# Learned estimates of DFT results (not simulated directly)

Crystal; Functional; Remark; ΔEc (second layer relative to the first layer) [eV]
Mg0.1875Zn0.8125O/In0.0625Al0.625Ga0.3125N on GaN(0001); ML-HSE06 with spin–orbit coupling; this method failed a lab check; 0.6
Zn0.375Mg0.625S/GaAs on Ge(110); ML-HSE06 with spin–orbit coupling; this method failed a lab check; -0.3
ZnₓMg₁₋ₓTe (x = 0.4375)/HgₓZn₁₋ₓTe (x = 0.4375) heterostructure (substrate: CdTe(110)); ML-HSE06 with spin–orbit coupling; this method failed a lab check; -1.0
AlAs₁₋ₓSbₓ (x = 0.0625)/GaP heterostructure (substrate: Al₀.₇₅Ga₀.₂₅As(001)); ML-HSE06 with spin–orbit coupling; this method failed a lab check; -0.1
In0.4375Al0.5625As/In0.3125Ga0.6875Sb on InP(001); ML-HSE06 with spin–orbit coupling; this method failed a lab check; 0.1
GaAs0.5P0.5/GaAs0.9375P0.0625 on Si0.5625Ge0.4375(001); ML-HSE06 with spin–orbit coupling; this method failed a lab check; -0.2
In₀.₃₁₂₅Ga₀.₆₈₇₅As₀.₉₃₇₅Sb₀.₀₆₂₅/InₓGa₁₋ₓP (x = 0.3125) heterostructure (substrate: InP(001)); ML-HSE06 with spin–orbit coupling; this method failed a lab check; 0.5
InₓGa₁₋ₓAs (x = 0.625)/Zn₀.₃₁₂₅Cd₀.₆₈₇₅S₀.₉₃₇₅Se₀.₀₆₂₅ heterostructure (substrate: Ge(110)); ML-HSE06 with spin–orbit coupling; this method failed a lab check; 0.1
AlₓGa₁₋ₓP (x = 0.375)/Cd₀.₄₃₇₅Mg₀.₅₆₂₅S₀.₈₇₅Te₀.₁₂₅ heterostructure (substrate: GaAs(001)); ML-HSE06 with spin–orbit coupling; this method failed a lab check; -0.1
Al0.4375Ga0.5625P0.6875Sb0.3125/AlAs0.3125P0.6875 on InP(001); ML-HSE06 with spin–orbit coupling; this method failed a lab check; -0.3
In₀.₃₁₂₅Ga₀.₆₈₇₅As₀.₃₁₂₅Sb₀.₆₈₇₅/AlAs heterostructure (substrate: InAs(001)); ML-HSE06 with spin–orbit coupling; this method failed a lab check; 0.3
In₀.₂₅Ga₀.₇₅As₀.₄₃₇₅P₀.₅₆₂₅/InₓGa₁₋ₓP (x = 0.625) heterostructure (substrate: GaAs(001)); ML-HSE06 with spin–orbit coupling; this method failed a lab check; -0.1
ZnₓMg₁₋ₓSe (x = 0.4375)/GaAs₁₋ₓSbₓ (x = 0.5625) heterostructure (substrate: InAs(110)); ML-HSE06 with spin–orbit coupling; this method failed a lab check; -0.4
In₀.₉₃₇₅Ga₀.₀₆₂₅As₀.₅₆₂₅Sb₀.₄₃₇₅/InAs heterostructure (substrate: Al₀.₃₁₂₅Ga₀.₆₈₇₅Sb(001)); ML-HSE06 with spin–orbit coupling; this method failed a lab check; -0.2
In₀.₁₂₅Ga₀.₈₇₅As₀.₈₇₅Sb₀.₁₂₅/In₀.₂₅Al₀.₇₅As₀.₇₅P₀.₂₅ heterostructure (substrate: GaAs(001)); ML-HSE06 with spin–orbit coupling; this method failed a lab check; 0.3
AlAs₁₋ₓPₓ (x = 0.125)/In₀.₂₅Al₀.₃₁₂₅Ga₀.₄₃₇₅As₀.₃₇₅P₀.₆₂₅ heterostructure (substrate: GaAs(001)); ML-HSE06 with spin–orbit coupling; this method failed a lab check; 0.2
AlP/AlAs₁₋ₓSbₓ (x = 0.625) heterostructure (substrate: In₀.₆₂₅Al₀.₃₇₅As(001)); ML-HSE06 with spin–orbit coupling; this method failed a lab check; 0.7
In0.6875Al0.3125As0.1875P0.8125/AlAs on GaAs(001); ML-HSE06 with spin–orbit coupling; this method failed a lab check; -0.1
ZnS0.1875Te0.8125/In0.5625Ga0.4375P0.375Sb0.625 on Al0.25Ga0.75Sb(110); ML-HSE06 with spin–orbit coupling; this method failed a lab check; -0.6
ZnSe/In₀.₁₂₅Al₀.₇₅Ga₀.₁₂₅As₀.₆₂₅Sb₀.₃₇₅ heterostructure (substrate: InP(001)); ML-HSE06 with spin–orbit coupling; this method failed a lab check; 0.5
AlₓGa₁₋ₓAs (x = 0.4375)/AlAs₁₋ₓPₓ (x = 0.5625) heterostructure (substrate: GaAs(001)); ML-HSE06 with spin–orbit coupling; this method failed a lab check; -0.5
Hg₀.₀₆₂₅Zn₀.₉₃₇₅S₀.₆₈₇₅Te₀.₃₁₂₅/GaAs₁₋ₓPₓ (x = 0.625) heterostructure (substrate: AlAs₀.₉₃₇₅P₀.₀₆₂₅(001)); ML-HSE06 with spin–orbit coupling; this method failed a lab check; 0.2
In0.875Ga0.125As/InP on GaSb(110); ML-HSE06 with spin–orbit coupling; this method failed a lab check; 0.3
ZnTe/GaAs₁₋ₓSbₓ (x = 0.5) heterostructure (substrate: InP(001)); ML-HSE06 with spin–orbit coupling; this method failed a lab check; -0.9
In0.25Ga0.75As/GaAs0.875P0.125 on AlP0.75Sb0.25(001); ML-HSE06 with spin–orbit coupling; this method failed a lab check; 0.3
ZnO/AlₓGa₁₋ₓN (x = 0.125) heterostructure (substrate: Cd₀.₁₈₇₅Zn₀.₈₁₂₅O(0001)); ML-HSE06 with spin–orbit coupling; this method failed a lab check; 0.4
In₀.₃₁₂₅Ga₀.₆₈₇₅As₀.₁₈₇₅Sb₀.₈₁₂₅/InAs heterostructure (substrate: AlSb(001)); ML-HSE06 with spin–orbit coupling; this method failed a lab check; -0.5
InAs/Hg0.375Zn0.1875Cd0.3125Mg0.125Se on InP(001); ML-HSE06 with spin–orbit coupling; this method failed a lab check; 0.0
MgSe/In₀.₁₈₇₅Al₀.₈₁₂₅As₀.₅Sb₀.₅ heterostructure (substrate: GaAs(001)); ML-HSE06 with spin–orbit coupling; this method failed a lab check; -0.1
In₀.₁₈₇₅Al₀.₀₆₂₅Ga₀.₇₅As/Al₀.₃₁₂₅Ga₀.₆₈₇₅As₀.₆₈₇₅Sb₀.₃₁₂₅ heterostructure (substrate: InP(001)); ML-HSE06 with spin–orbit coupling; this method failed a lab check; 0.5
MgS0.5625Te0.4375/Al0.25Ga0.75As0.75Sb0.25 on GaSb(001); ML-HSE06 with spin–orbit coupling; this method failed a lab check; -0.9
In₀.₃₁₂₅Ga₀.₆₈₇₅As₀.₃₇₅Sb₀.₆₂₅/In₀.₁₈₇₅Al₀.₈₁₂₅As₀.₄₃₇₅Sb₀.₅₆₂₅ heterostructure (substrate: GaSb(001)); ML-HSE06 with spin–orbit coupling; this method failed a lab check; 0.8